Ti4Sn2CN [P-3m1] / ML-HSE06 / estimated bandgap: 0.00 eV
SmMo2C2 [C2/m] / ML-r²SCAN / shear modulus μ: 97 GPa
PbHg4Cd4Ge3O16 [P2] / ML-HSE06 / estimated bandgap: 1.61 eV
Ba4SbNa3O9 [Pm-3n] / ML-r²SCAN / E_f: -2.14 eV per atom
MgRuAl11 [C2/m] / ML-r²SCAN / shear modulus μ: 42.6 GPa
a-Si0.53Y0.32Ta0.15Ox / ML-r²SCAN (remark: a learned potential made the glass) / per-atom formation energy: -3.19 eV per atom
amorphous silicon yttrium oxynitride (Si0.68Y0.32O1.679N0.107) / ML-r²SCAN (remark: a learned potential made the glass) / total dielectric constant (electronic + ionic): 8.3
a-Hf0.47Si0.3Ti0.21Al0.02Ox / ML-r²SCAN (remark: a learned potential made the glass) / total dielectric constant (electronic + ionic): 13.4